Surrogate-model predictions

1. hexagonal Co (0001) on a fluorite-type PrH₂ (111) substrate: estimated r2SCAN+rVV10 work of separation 2.77 J/m2
2. R-3m PtCoO2(0001) on P3221 SiO2(10-10): estimated r2SCAN+rVV10 (remark: this method failed a lab check: work of separation) work of separation 3.88 J/m2
3. hexagonal BaAg₅ (101̄0) on a tetragonal CsN₃ (110) substrate: estimated r2SCAN+rVV10 (remark: this method failed a lab check: work of separation) work of separation 0.22 J/m2
4. orthorhombic RuSb₂ (010) on an orthorhombic BaZnOS (010) substrate: estimated r2SCAN+rVV10 work of separation 0.38 J/m2
5. antiperovskite Ti₃InN (100) on a tetragonal Ta₂B (001) substrate: estimated r2SCAN+rVV10 work of separation 4.83 J/m2
6. rhombohedral CuRhO₂ (101̄4) on a cubic SiGe (110) substrate: estimated r2SCAN+rVV10 work of separation 2.71 J/m2
7. hexagonal YGa₂ (101̄1) on a tetragonal K₂HgO₂ (001) substrate: estimated r2SCAN+rVV10 (remark: this method failed a lab check: work of separation) work of separation 0.62 J/m2
8. cubic Ca (110) on an orthorhombic Ge₂ON₂ (110) substrate: estimated r2SCAN+rVV10 (remark: this method failed a lab check: work of separation) work of separation 3.38 J/m2
9. Ag (001) on a TiO₂ (110) (brookite type) substrate: estimated r2SCAN+rVV10 (remark: this method failed a lab check: a work of adhesion's change between two substrates) work of separation 0.77 J/m2
10. cubic ScPt (110) on a hexagonal TaSi₂ (101̄1) substrate: estimated r2SCAN+rVV10 work of separation 3.16 J/m2
11. cubic FeCo (110) on a tetragonal BaTiO₃ (100) substrate: estimated r2SCAN+rVV10 (remark: this method failed a lab check: work of separation) work of separation 1.75 J/m2
12. Pm-3m RuAl(100) on Pa-3 RuTe2(100): estimated r2SCAN+rVV10 (remark: this method failed a lab check: work of separation) work of separation 3.08 J/m2
13. hexagonal perovskite Ba₅Ta₄O₁₅ (0001) on a trigonal HfS₂ (0001) substrate: estimated r2SCAN+rVV10 work of separation 0.38 J/m2
14. Pm-3m YAg(110) on P-31m CdAs2O6(10-10): estimated r2SCAN+rVV10 (remark: this method failed a lab check: work of separation) work of separation 4.34 J/m2
15. hexagonal FeSn (101̄0) on a tetragonal MgF₂ (101) substrate: estimated r2SCAN+rVV10 (remark: this method failed a lab check: work of separation) work of separation 0.42 J/m2
16. cubic ZrRu (111) on a hexagonal PdTe (101̄0) substrate: estimated r2SCAN+rVV10 work of separation 2.98 J/m2
17. cubic LaCd (110) on a zinc-blende ZnTe (110) substrate: estimated r2SCAN+rVV10 (remark: this method failed a lab check: work of separation) work of separation 1.23 J/m2
18. P42/mnm V8N(100) on Fm-3m TiN(100): estimated r2SCAN+rVV10 work of separation 3.49 J/m2
19. Nb(110) on C-ended W2C(110) (ζ-Fe2N structure): estimated r2SCAN+rVV10 (remark: this method has passed no lab check, and failed one on pairs that react) work of separation 4.54 J/m2
20. hexagonal Pd₂Si (0001) on a tetragonal TiH₂ (101) substrate: estimated r2SCAN+rVV10 work of separation 2.16 J/m2
21. orthorhombic Ca₃SiO (001) on a cubic ScPtSb (100) substrate: estimated r2SCAN+rVV10 work of separation 1.27 J/m2
22. Fm-3m BaF2(111) on F-43m InAs(110): estimated r2SCAN+rVV10 work of separation 0.29 J/m2
23. orthorhombic Hf₃AlN (010) on a C40 NbGe₂ (0001) substrate: estimated r2SCAN+rVV10 work of separation 4.18 J/m2
24. CsCl-type TmTl (100) on a spinel ZnCr₂O₄ (100) substrate: estimated r2SCAN+rVV10 (remark: this method failed a lab check: work of separation) work of separation 4.32 J/m2